Estimates, from a fitted model

For each compound: ML-estimated forbidden gap [eV]; ML-estimated coefficient of thermal conductivity [W/(m K)]; ML-estimated bulk modulus B [GPa]; ML-estimated θ_D [kelvin]
Na2Zn3Si2S8 | 3.72, 1.59, 36.2, 294
gallium aluminum telluride (Ga0.85Al0.15Te) | 1.69, 3.92, 29.6, 177
K3DyTi2O7 | 4.05, 1.52, 74, 388
Ru5BrO7 | 0.57, 7.7, 212, 413
lithium potassium antimonide (Li2KSb) [No. 225] | 1.53, 2.64, 23.9, 268
Cd9Ni2P3Cl13 | 2.58, 0.97, 35.1, 199
gallium manganese nitride (Ga0.72Mn0.28N) | 2.19, 23.3, 182, 539
KBiS2O6 [No. 62] | 3.68, 1.13, 32.3, 268
CuO0.98Se0.02 | 1.49, 5.2, 109, 322
HfSnS4 | 1.85, 3.09, 34.9, 229
Fe3Si2B6O16 [No. 2] | 3.42, 5.3, 141, 689
hafnium iron oxide (HfFe2O5) [No. 14] | 1.95, 5.6, 184, 499
Rb4Be3O5 | 4.37, 1.82, 45.6, 289
Ba4Ge3S9Cl1.25F0.75 | 2.97, 0.75, 35.2, 230
BaScTe3 | 0.67, 1.47, 38.7, 183
K2NbTlSe4 | 2.08, 0.57, 17.6, 138
Ge0.16TePb0.84 | 0.30, 1.25, 39.5, 171
Sr3NbP3O | 1.58, 1.85, 50, 287
Ba2Ca0.94Cd0.06B2O6 | 5.73, 2.30, 81, 367
NaSb(SeO4)2 | 3.94, 2.15, 32.0, 289
Cs2ZnSiO4 | 5.48, 1.41, 55, 276
neodymium iron oxide (Nd1.2Fe0.8O3) | 2.16, 4.50, 168, 446
Ba1.9Ca0.1YNbO6 | 3.82, 2.98, 144, 459
potassium barium tin sulfide (K2BaSnS4) | 3.30, 1.13, 23.7, 206